Estimates for ideal, clean interfaces

| Formula | Method | Remark | Result |
|---|---|---|---|
| HoRh(110) [Pm-3m]/Ni3P(101) [I-4] stack | ML-r²SCAN+rVV10 | - | interface separation energy 3.19 J m-2 |
| R-3m B(10-11) on P63mc CdSe(0001)A | ML-r²SCAN+rVV10 | - | interface separation energy 1.68 J m-2 |
| Pt(100) [Fm-3m]/Ta3AlC2(0001) [P63/mmc] stack | ML-r²SCAN+rVV10 | - | interface separation energy 6.78 J m-2 |
| MgB2(10-10) [P6/mmm]/Au(110) [Fm-3m] stack | ML-r²SCAN+rVV10 | - | interface separation energy 2.41 J m-2 |
| I41/amd Zr9S2(001) on I4/mmm Ba2ZrS4(001) | ML-r²SCAN+rVV10 | this method failed a lab check: work of separation | interface separation energy 1.53 J m-2 |
| Pt3Sn(111) deposited on rock salt-type VC(001) | ML-r²SCAN+rVV10 | this method has passed no lab check, and failed one on pairs that react | work of interfacial separation per unit area 2.11 J m-2 |
| Ni3Si(110) [Pm-3m]/TaSe3(001) [P21/m] stack | ML-r²SCAN+rVV10 | - | interface separation energy 2.47 J m-2 |
| La(111) deposited on Ta-terminated TaN(0001) (ε-TaN type) | ML-r²SCAN+rVV10 | this method has passed no lab check, and failed one on pairs that react | work of interfacial separation per unit area 3.53 J m-2 |